Surrogate-model predictions for possibly hypothetical materials.

- orthorhombic BaBe₂Mg₂Te₅ (Pbam), for T = 300 K: ML-r2SCAN+rVV10 median speed (heat carriers) 1.65 km/s
- monoclinic BiS₄Sb (C2/m): ML-DFT-HSE06 predicted least direct gap with spin-orbit coupling 1.36 eV
- monoclinic C₁₀H₁₆O₄W₂ (Pm): ML-r2SCAN+rVV10 vibrational free energy (1000 K) 44 meV/atom
- Ba2Au4P3Bi (P-4m2): ML-DFT-r2SCAN reflectance (550 nm) 42.9 %